A fitted model's guesses for materials that may not exist:

We ran ML-DFT (r2SCAN) on Gd5As3 [I4/mcm] and found that its C12 is 44 GPa.